compound	symmetry	system	theory	remark	result
amorphous Se₆₃S₂₁Ge₉Sb₇	-	-	ML-r2SCAN meta-GGA	a learned potential made the glass	static relative permittivity ε_r 8.9
amorphous Al79Ca21 oxide	-	-	ML-r²SCAN+rVV10	a learned potential made the glass	energy of formation from the elements -3.27 eV atom⁻¹
Rb₂FeSnSe₄	No. 121	(001) slab, from the bulk band edges	ML-r2SCAN meta-GGA	-	ionization potential (IP) 3.45 eV
MgY₂Te₄	No. 62	point defect Hᵢ	an ML model of the study of a defect (r²SCAN+rVV10, against HSE06's band edges)	further charges may be stable	formation energy of the defect with the Fermi level at mid-gap, under growth conditions that favour it 1.64 eV
amorphous S₃₉As₂₈Te₂₀Ge₇Ga₆	-	-	ML-r²SCAN+D3	a learned potential made the glass	form. energy -0.12 eV atom⁻¹
Pb (111) bonded to olivine-structured BeAl₂O₄ (100)	-	-	ML-r²SCAN+rVV10	this method failed a lab check	ideal work of separation 0.90 J/m²
BiAgOTe	No. 129	vacancy-mediated Ag self-diffusion, ion charge: 1, path: the easiest	ML-r²SCAN on a learned potential's paths	-	migration barrier E_m 0.20 eV
C6H17Cl3GeO2P2	P-1	interstitial O	ML-r²SCAN with HSE06 band edges	further charges may be stable	ε(0/-) − E_v 2.93 eV
Au (111) contact on AlP (110)	-	-	ML-r²SCAN+rVV10 with HSE06 band edges	this method failed a lab check	electron barrier height 0.91 eV
Ti₇In₂B₁₀Bi	No. 156	-	ML-r2SCAN meta-GGA	-	formation enthalpy -0.86 eV atom⁻¹
potassium tetrafluoroiodate(III)	No. 140	(100) slab	ML-r²SCAN+rVV10	-	ionization potential (IP) 6.99 eV
Li₄Ga₃	No. 139	-	ML-r2SCAN meta-GGA	-	formation enthalpy -0.31 eV atom⁻¹
RaCo2(PO4)2	P-1	-	ML-r²SCAN+U	-	conduction-band effective mass 24.1 m₀
Mg₂NiMnO₄	No. 123	interstitial Mg diffusion, ion charge: 3, path: the easiest	ML-HSE06 on a learned potential's paths	-	migration barrier E_m 0.72 eV
CaPdHg₅	No. 123	-	ML-r2SCAN meta-GGA	-	formation enthalpy -0.31 eV atom⁻¹
PtS₂ monolayer supported on Ta₂Se	-	-	ML-r²SCAN+rVV10 with HSE06 band edges	this method failed a lab check	electron barrier height 0.45 eV